Predictions of a model fitted to DFT for possibly hypothetical materials (not calculations):

Formula, Space group, System, Functional, Remark, Result
Pb5Sn (041) surface, No. 65, -, ML-DFT (r2SCAN), -, workfunction 3.9 eV
"InAs/InAs1−xPx (x = 0.9375) heterostructure, coherently strained to (110)-oriented GaP", -, -, ML-HSE06+SOC, this method failed a lab check, conduction-band offset (InAs0.0625P0.9375 minus InAs) 0.4 eV
P6/mmm La10Si8O3(10-10) on R-3m BaGeF6(11-20), -, -, ML-r2SCAN+rVV10, this method failed a lab check, work per unit area to separate the interface into two free surfaces 0.8 J m⁻²
ZrSe2 monolayer contacted by Ni (100), -, -, ML-r2SCAN+rVV10, -, work of adhesion W_adh for rigid separation 1.6 J m⁻²
BaIrSnGe, P4/nmm, -, ML-DFT (r2SCAN), -, shear modulus μ 27 GPa
amorphous Sc59Si23La18 oxide, -, -, an ML model of a learned potential, -, ρ 4.1 g/cm³
Rh5Ta2Ge, No. 55, -, ML-DFT (r2SCAN), -, bulk modulus K 256 GPa
"InxGa1−xAs (x = 0.3125)/InxAl1−xAs (x = 0.25) heterostructure, coherently strained to (110)-oriented GaSb", -, -, ML-HSE06+SOC, this method failed a lab check, valence-band offset (In0.3125Ga0.6875As minus In0.25Al0.75As) 0.3 eV
NaNbO3/LaAl0.5Sc0.5O3 on La0.5Bi0.5AlO3(001), -, -, an ML model of a dielectric-dependent hybrid+SOC, this method failed a lab check, conduction-band offset (LaAl0.5Sc0.5O3 minus NaNbO3) 3.0 eV
a-As23Ga15Se62, -, -, ML-r2SCAN+D3, a learned potential made the glass, predicted E_gap (excl. tail states) 1.6 eV
VCrSi4, P2, -, ML-DFT (r2SCAN), -, predicted VBM–CBM gap 0.0 eV
Cs2SnBr6O18, No. 148, -, ML-DFT (r2SCAN), without LO-TO splitting, maximum zone-center phonon frequency (no LO-TO splitting) 877 1/cm
AuPbCsSe2, No. 67, -, ML-r2SCAN+rVV10, -, electron effective mass 0.4 m_e
LaAg2Al2, I4/mmm, "neutral Ag vacancy, Ag-rich", ML-DFT (r2SCAN), -, formation energy E_f 1.2 eV
SnCa3Se4, No. 123, "interstitial Se (Se_{i}), in the growth environment that most promotes this defect", ML-r2SCAN with HSE06 band edges, further charges may be stable, midgap formation energy 1.7 eV
RBBF (11-20) surface, No. 155, from the bulk band edges, ML-hybrid DFT (HSE06), -, E_vac − E_VBM 9.1 eV
GaIrMo (110) surface, No. 107, -, ML-DFT (r2SCAN), -, workfunction 4.7 eV
Si3BC3N, No. 160, -, ML-hybrid DFT (HSE06), -, predicted VBM–CBM gap 2.1 eV
Ca2Ru3Ge5, Ibam, (101) surface, ML-DFT (r2SCAN), -, energy of hydrogen adsorption with the regularized-restored SCAN (r²SCAN) functional -0.7 eV
ordered AgAlSe0.5S1.5, No. 5, Se-on-Al antisite defect (Se_{Al}), ML-hybrid DFT (HSE06), further charges may be stable, (0/+) thermodynamic transition level above the valence band edge 0.9 eV
Ag, Fm-3m, dilute Ga solute, ML-DFT (r2SCAN), -, solution energy relative to the elemental solute 0.0 eV
Fm-3m CaF2 (110)/Pnnm Zr2Se (010) junction, -, -, ML-r2SCAN+rVV10, this method failed a lab check, work per unit area to separate the interface into two free surfaces 1.1 J m⁻²
a-Mg33S56Te11, -, -, ML-r2SCAN+rVV10, a learned potential made the glass, ρ 3.1 g/cm³
amorphous Y40Si25Mo19La16 oxide, -, -, ML-DFT (r2SCAN), a learned potential made the glass, εs 15
W2ZnO5 (110) surface, No. 60, from the bulk band edges, ML-hybrid DFT (HSE06), -, E_vac − E_VBM 5.2 eV
"β-AlInxGa1−xO3 (x = 0.5)/β-(InxGa1−x)2O3 (x = 0.125) heterostructure, coherently strained to (−201)-oriented β-AlGaO3", -, -, an ML model of a dielectric-dependent hybrid+SOC, this method failed a lab check, conduction-band offset (β-In0.25Ga1.75O3 minus β-AlIn0.5Ga0.5O3) -0.3 eV
Sb (0001) in contact with B-ended MgB2 (10−14), -, -, ML-r2SCAN+rVV10, this method failed a lab check, reversible work per unit area to separate the interface into two free surfaces 0.8 J m⁻²
Al0.375Ga0.625Sb/In0.5Al0.5As0.4375Sb0.5625 on GaSb(001), -, -, ML-HSE06+SOC, this method failed a lab check, conduction-band offset (In0.5Al0.5As0.4375Sb0.5625 minus Al0.375Ga0.625Sb) -0.3 eV
BGaN2, No. 122, -, ML-DFT (r2SCAN), -, average linear thermal expansivity at T = 300 K 3 ppm/°C
CdAg2SiS4, No. 7, -, ML-r2SCAN+rVV10, -, εs 9
La2Ru3, Fdd2, -, ML-hybrid DFT (HSE06), -, predicted VBM–CBM gap 0.0 eV
TiScGe, No. 189, -, ML-DFT (r2SCAN), -, plasma frequency ωp 1.7 eV